Machine-learning estimates for materials that may not exist

We ran ML-r2SCAN on Sc5Y3O12 (space group I212121) and found that its electron effective mass is 0.96 m_e.
When BiTa3O9 (space group P21/m) is calculated with ML-r2SCAN+rVV10, the electron effective mass is 1.25 m_e.
When C6H17AsN2Mg5 (space group P-1) is calculated with ML-r2SCAN+rVV10, the electron effective mass is 0.89 m_e.
When LaO2 (space group P2_1/c) is calculated with ML-r2SCAN+rVV10, the electron effective mass is 1.41 m_e.
When Ba4Sb2SiSe11 (space group Cmc2_1) is calculated with ML-r2SCAN+rVV10, the electron effective mass is 0.69 m_e.
We ran ML-r2SCAN+rVV10 on ordered Hf0.5Zr0.5ScC2N5 (space group P-1) and found that its electron effective mass is 1.45 m_e.
We ran ML-r2SCAN on Li3EuV2O8 (space group P21/m) and found that its electron effective mass is 37 m_e.
We ran ML-r2SCAN+rVV10 on V2Si2O7 (space group Fd-3m) and found that its electron effective mass is 3.9 m_e.
When KUCoO6 (space group C2) is calculated with ML-r2SCAN, the electron effective mass is 20.3 m_e.
When ZnAl2I8 (space group C2/m) is calculated with ML-r2SCAN+rVV10, the electron effective mass is 0.87 m_e.
When Mg2ZnGe3As6 (space group Cm) is calculated with ML-r2SCAN+rVV10, the electron effective mass is 0.093 m_e.
When KH3PO3F (space group P2_1/c) (carriers: electrons) is calculated with ML-HSE06 with spin-orbit coupling where it matters, over all directions, the electron effective mass is 0.88 m_e.
We ran ML-r2SCAN+rVV10 on SrLiScTe3 (space group P2_1/m) and found that its electron effective mass is 0.54 m_e.
We ran ML-r2SCAN+rVV10 on C16H15NOS (space group P1) and found that its electron effective mass is 5.9 m_e.
When CsCaRhCl6 (space group P312) is calculated with ML-r2SCAN+rVV10, the electron effective mass is 10.3 m_e.
We ran ML-r2SCAN on C28H22CuN4O6 (space group P-1) and found that its electron effective mass is 18.8 m_e.